Learned estimates of DFT results for real and hypothetical materials (not first-principles results):

Calculations on Rb2PbTiO4 [R3] with ML-r²SCAN shifted to the HSE06 gap yield a birefringence at 589 nm of 0.047.
With ML-r²SCAN+rVV10, we obtain for the titanium(0001) (P6_3/mmc)/calcium selenide (100) (Fm-3m) interface a shortest interatomic distance across the interface of 2.68 Å.